Estimates from a network trained on simulations for known or invented materials.

Task: estimate the ML-r2SCAN with spin–orbit coupling result for AlSCl (Pm, #6).
Answer: VB spin-splitting coefficient α 0.0967 eV Å

Task: estimate the ML-r2SCAN+U result for BiMn2ScO6 (bismuth manganese scandium oxide) (R3, #146).
Answer: energy separation to the next valence band of the same spin 0.322 eV